Machine-learning estimates for known or invented materials (not simulated directly)

| Crystal | Space group | System | Theory | Remark | Result |
|---|---|---|---|---|---|
| a-SiO₂–B₂O₃–Al₂O₃ (62.1 mol% SiO₂, 30.3 mol% B₂O₃, 7.6 mol% Al₂O₃) | - | - | ML-r²SCAN+rVV10 | a learned potential made the glass | formation energy relative to the pure elements -2.80 eV per atom |
| AsB | #216 | B–As antisite pair, charge: 0 | ML-r2SCAN | - | swap energy ΔE_swap for two nearby atoms 3.08 eV |
| crystalline MoOsC₂/a-HfO₂ gate stack, with 2 O/nm² at the interface | - | - | ML-r2SCAN | a learned potential made the glass | work of adhesion Wad for rigid separation 2.60 J/m² |
| a-SiO₂/a-HfO₂ interface with In–U oxide interlayer (cation ratio 50:50) | - | - | ML-r2SCAN | a learned potential made the glass; this method failed a lab check; the HfO2 is largely crystalline | ΔVth -0.130 V |
| BBaCuGdO₅ | #100 | - | ML-r2SCAN | - | conduction-band effective mass 0.91 m_0 |
| CrNaO₂ | #166 | - | ML-r²SCAN+U and HSE06 | - | static εr 8.5 |
| In₂Se₃TeZn | #1 | point defect Li_Zn | ML-r²SCAN+rVV10 with HSE06 band edges | further charges may be stable | acceptor level (0/-1) above Ev 0.15 eV |
| amorphous Si95Cu5 oxide | - | - | ML-r²SCAN+rVV10 | a learned potential made the glass | formation energy relative to the pure elements -2.93 eV per atom |
| hexagonal LiO(11-20)/hexagonal Ta₂AlC(0001) stack | - | - | ML-r²SCAN+rVV10 | this method failed a lab check | ideal work of separation 6.47 J/m² |
| LaMgTe₂ | #38 | - | ML-r²SCAN+rVV10 | - | intraband plasma frequency 1.31 eV |
| a-Si₀.₅₇Mg₀.₂₂Sc₀.₁₅Y₀.₀₆O₁.₅₁N₀.₁₁ | - | - | ML-r2SCAN | a learned potential made the glass | predicted band gap including tail states 3.85 eV |
| C₅Ca₆Co₆Pt₆Ta₃ | #12 | - | ML-r2SCAN | - | intraband plasma frequency 1.88 eV |
| a-Si₁₂As₅₂S₃₆ (at.%) | - | - | ML-HSE06 | a learned potential made the glass | predicted band gap excluding tail states 2.29 eV |
| Hf5AlC2 | Immm | (121) surface | ML-r2SCAN | - | E_surf 2.05 J/m² |
| Si/Ge₁₋ₓSnₓ (x = 0.0625) heterojunction (substrate: Si₀.₅Ge₀.₅(001)) | - | - | ML-HSE06 + SOC | this method failed a lab check | conduction band discontinuity ΔEc (positive if higher in Ge₀.₉₃₇₅Sn₀.₀₆₂₅) 0.62 eV |
| Cs₃O₄RbSn(111) | #14 | from the bulk band edges | ML-HSE06 | - | IP 3.81 eV |
| Ir₄Pd₃Rh₂Zn₃Zr₆ | #189 | - | ML-r2SCAN | - | intraband plasma frequency 3.02 eV |
| a-Ge₁₆Si₄₈Te₃₆ (at.%) | - | - | ML-r²SCAN+rVV10 | a learned potential made the glass | Young's modulus E 44.6 GPa |
| CaMgSi2O6 | C2/c | N on O's site | ML-HSE06 | further charges may be stable | donor level (+1/0) above Ev 1.35 eV |
| F₁₁La₃Mg₂N₃O₉Rb₇ | #59 | - | ML-HSE06 | - | high-frequency dielectric constant ε∞ 2.32 |
| Ca₅SrTe₆ | #12 | point defect Li_Sr | ML-HSE06 | further charges may be stable | acceptor level (0/-1) above Ev 0.05 eV |
| W3Sn | Pm-3n | - | ML-r²SCAN, quasi-harmonic to first order | - | mean linear thermal expansion coefficient at 300 K from r2SCAN 6.2 ×10⁻⁶ K⁻¹ |
| β-(AlₓGa₁₋ₓ)₂O₃ (x = 0.375)/β-Al₀.₇₅In₀.₅Ga₀.₇₅O₃ heterojunction (substrate: β-Al₀.₅Ga₁.₅O₃(001)) | - | - | an ML model of a dielectric-dependent hybrid + SOC | this method failed a lab check | valence band discontinuity ΔEv (positive if higher in β-Al₀.₇₅Ga₁.₂₅O₃) -0.25 eV |
| ordered Sn₀.₅Ge₀.₅Te₀.₁₂₅S₀.₈₇₅ | #4 | - | ML-r²SCAN, averaged at 300 K, over all directions | - | avg. mh* 0.48 m_0 |